Values estimated by a neural network for possibly hypothetical materials (not first-principles results)

formula  symmetry  theory  remark  result
a-AlSe (atomic ratio Al:Se = 28:72)  -  ML-r2SCAN+rVV10  a learned potential made the glass  mean nearest-neighbour bond distance 2.348 Å
Cd6TeSeO12  P63mc  ML-r²SCAN  -  absolute infrared intensity of the most intense band 2627 km/mol
Ru2VSi  I-42m  ML-HSE  -  optical reflectivity at photon energies below E_g 0.429
Cu2 O4 U1  I4/mmm  ML-r²SCAN  -  crystal density 7.61 g/cm^3
a-C:H (70 at.% C and 30 at.% H, ρ = 2.310 g/cm³)  -  ML-r2SCAN+rVV10  a learned potential made the glass; the potential biases the coordination  average atomic coordination 3.4
H₅C₂₃I₃Cl₆F₁₄  Cm  ML-r2SCAN+rVV10 shifted to the HSE06 gap  -  direct optical absorption coefficient α at λ = 589 nm 0.0 per μm
Ac3Bi2Te  Immm  ML-r²SCAN  -  absorptive part of the interband relative permittivity at 2 eV 5.79
P2 Se2 Te1  C2/m  ML-r2SCAN+rVV10 and r2SCAN  -  m_pol (holes) 0.55 m0